## non-crystalline Fe0.52Ta0.2B0.18Co0.1
ML-r²SCAN results
remark: a learned potential made the glass; the modulus is about 15% above a fully relaxed glass's
Young's modulus: 175 GPa

## non-crystalline W0.44Fe0.22P0.21Ti0.13
ML-r²SCAN results
remark: a learned potential made the glass; the modulus is about 15% above a fully relaxed glass's
Young's modulus: 187 GPa

## amorphous Sn50In29Ge21 oxide
ML-r2SCAN+rVV10 results
remark: a learned potential made the glass
Young's modulus: 110 GPa

## Hf0.6Ti0.27Y0.13O1.94 glass
ML-r2SCAN+rVV10 results
remark: a learned potential made the glass
Young's modulus: 139 GPa